Surrogate-model predictions

[surrogate r2SCAN+rVV10] Pnma NiGe(101) on P63/mmc Cr2AlC(10-10): work of separation = 2.3 J m⁻²
[surrogate r2SCAN+rVV10] hexagonal MoS2(0001) covered by tetragonal Cu2CdSnTe4(103): work of separation = 0.2 J m⁻²
[surrogate r2SCAN+rVV10] I41md TaP(103) on I-42d ZnCN2(110) (remark: this method failed a lab check: work of separation): work of separation = 0.6 J m⁻²
[surrogate r2SCAN+rVV10] Cc Cu2SiS3(010) on Pnma Ca2Si(011): work of separation = 1.5 J m⁻²
[surrogate r2SCAN+rVV10] I-4 ZnAl2Se4(100) on P-3m1 Cs2PtC2(10-10): work of separation = 0.3 J m⁻²
[surrogate r2SCAN+rVV10] Cmmm Ta5B6(010) on P-62m Pd2Ge(10-10): work of separation = 4 J m⁻²
[surrogate r2SCAN+rVV10] P41212 TeO2(100) on C2/c LuNbO4(110): work of separation = 0.8 J m⁻²
[surrogate r2SCAN+rVV10] rhombohedral Sr3V2O8(01-12) covered by orthorhombic NiB(010) (remark: this method failed a lab check: work of separation): work of separation = 0.6 J m⁻²